Machine-learning estimates, not calculations

Formula	Theory	Remark	W$_{sep}$ [J/m²]
Li(110) [Im-3m] on a Sr$_{3}$GeO(001) [Pnma] substrate	surrogate r²SCAN+rVV10	this method failed a lab check: work of separation	0.68
TaN(10-10) [P-62m] on a MgB$_{2}$(10-11) [P6/mmm] substrate	surrogate r²SCAN+rVV10	-	3.11
Pnma PtSi(100) on Fm-3m LaS(100)	surrogate r²SCAN+rVV10	-	2.09
Cr$_{3}$Si(100) [Pm-3n] on a ScPt(110) [Pm-3m] substrate	surrogate r²SCAN+rVV10	-	3.32
Bi$_{2}$GeO$_{5}$(110) [Cmc2$_{1}$] on a GaN(10-10) [P6$_{3}$mc] substrate	surrogate r²SCAN+rVV10	-	1.84
Pm-3m VRh3(111) on P63/mmc Ti2GaN(0001)	surrogate r²SCAN+rVV10	-	5.54
AuSn(10-10) [P6$_{3}$/mmc] on a RbCl(100) [Fm-3m] substrate	surrogate r²SCAN+rVV10	this method failed a lab check: work of separation	0.24
Pb(111) bonded to SrF$_{2}$(111) (fluorite type)	surrogate r²SCAN+rVV10	this method failed a lab check: a work of adhesion's change between two substrates	0.25